Surrogate-model predictions

Q: What does estimated DFT-HSE06 give for B on Zr's site next to interstitial N in monoclinic ZrO2 (space group P21/c) (remark: shallow levels aren't counted)?
A: The transition level above valence band (+4/+3) is 0.71 eV.

Task: estimate the ML-predicted DFT-HSE06 result for La on Hf's site next to interstitial Cu in HfO2 (space group Pca21) (remark: shallow levels aren't counted).
Answer: transition level above valence band (0/-2) 4.98 eV

Task: estimate the estimated DFT-HSE06 result for a H–C defect pair (H_i–C_Y) in cubic Y2O3 (remark: shallow levels aren't counted).
Answer: transition level above valence band (+3/+2) 0.24 eV

Q: What does ML-DFT-HSE06 give for a Li–Zr defect pair (Li_i–Zr_Al) in theta-Al2O3 (remark: shallow levels aren't counted)?
A: The transition level above valence band (+1/0) is 4.97 eV.